Machine-learning estimates for possibly hypothetical materials (not calculations):

| Compound | Space group | Theory | Birefringence at long wavelengths |
|---|---|---|---|
| orthorhombic Bi2Sr4OS10 | Pca21 | ML-r2SCAN+rVV10 shifted to the HSE06 gap | 0.211 |
| monoclinic PaCa2Na3O6 | C2/m | ML-r2SCAN shifted to the HSE06 gap + spin-orbit coupling | 0.065 |
| tetragonal Mn3MgTe4 | I-42m | ML-r2SCAN+rVV10 shifted to the HSE06 gap | 0.0073 |
| Nb2Mo3O14 | Imm2 | ML-r2SCAN+rVV10 shifted to the HSE06 gap | 0.113 |
| hexagonal PuLiCsI6 | P63 | ML-r2SCAN+rVV10 shifted to the HSE06 gap | 0.063 |
| monoclinic Cl2ZnPdF6 | P21/c | ML-r2SCAN shifted to the HSE06 gap | 0.42 |
| orthorhombic Sn2Cu5Tl3Cl2O6 | C2221 | ML-r2SCAN+U+rVV10 shifted to the HSE06 gap | 0.065 |
| monoclinic Zn10Si10Tc3Pd6O48 | C2/m | ML-r2SCAN shifted to the HSE06 gap | 0.200 |
| tetragonal Pd3CoS4 | P42/m | ML-r2SCAN shifted to the HSE06 gap | 0.134 |
| monoclinic Pb4Sr2Si3O15S | P21 | ML-r2SCAN shifted to the HSE06 gap + spin-orbit coupling | 0.0238 |
| triclinic CoMnSeSO8 | P-1 | ML-r2SCAN+U+rVV10 shifted to the HSE06 gap | 0.265 |
| Rb4BeTl2Ga2O9 | R3 | ML-r2SCAN shifted to the HSE06 gap | 0.052 |
| monoclinic MoPu4S7O32 | P21/m | ML-r2SCAN shifted to the HSE06 gap | 0.044 |
| hexagonal MnRaS3 | P63/mmc | ML-r2SCAN shifted to the HSE06 gap | 0.33 |
| monoclinic Rb4H2BrCl | P2/m | ML-r2SCAN+rVV10 shifted to the HSE06 gap | 0.0044 |
| BaMn2AsN | I4mm | ML-r2SCAN shifted to the HSE06 gap | 0.165 |
| tetragonal BiLaOS2 | P4/nmm | ML-r2SCAN shifted to the HSE06 gap + spin-orbit coupling | 1.47 |
| monoclinic CaZnNa2F6 | P21/c | ML-r2SCAN shifted to the HSE06 gap | 0.0028 |
| monoclinic BiAgSr2Se4 | P2/m | ML-r2SCAN shifted to the HSE06 gap + spin-orbit coupling | 0.197 |
| monoclinic KPoO2Cl | P21/m | ML-r2SCAN shifted to the HSE06 gap | 0.167 |
| monoclinic Na2Si3RhO8 | C2/m | ML-r2SCAN+U shifted to the HSE06 gap | 0.089 |
| C12H14HgCl4N2 | P21/c | ML-r2SCAN+rVV10 shifted to the HSE06 gap | 0.212 |
| monoclinic B10H18F6N4Si | P21/c | ML-r2SCAN+rVV10 shifted to the HSE06 gap | 0.049 |
| Rb6OCl4 | R-3c | ML-r2SCAN+rVV10 shifted to the HSE06 gap | 0.0052 |
| orthorhombic C2H8CdCl2N4S2 | Pmn21 | ML-r2SCAN+rVV10 shifted to the HSE06 gap | 0.134 |
| monoclinic Tl2Y6C3Br8 | P21 | ML-r2SCAN+rVV10 shifted to the HSE06 gap | 0.129 |
| orthorhombic BeCdSe2 | Immm | ML-r2SCAN shifted to the HSE06 gap | 0.118 |
| trigonal W2InKO8 | P-3m1 | ML-r2SCAN shifted to the HSE06 gap | 0.030 |
| monoclinic ScGdNa4P2Se2O14 | P21/m | ML-r2SCAN shifted to the HSE06 gap | 0.064 |
| tetragonal AuAg3I4 | I-42m | ML-r2SCAN+rVV10 shifted to the HSE06 gap | 0.0078 |
| rhombohedral MoBi3Mg2Se8 | R-3m | ML-r2SCAN shifted to the HSE06 gap | 0.108 |
| orthorhombic MoLaN3 | Pmc21 | ML-r2SCAN shifted to the HSE06 gap | 0.31 |